ML estimates for possibly hypothetical materials (not calculations):

TiRu (100)/InGaP$_2$ (100) [zincblende (110)] interface by ML-r²SCAN+rVV10 with HSE06 band edges (remark: this method failed a lab check) => n-type barrier height 0.9 eV
NiB (010)/SnO$_2$ (100) interface by ML-r²SCAN+rVV10 with HSE06 band edges (remark: this method failed a lab check) => n-type barrier height -0.2 eV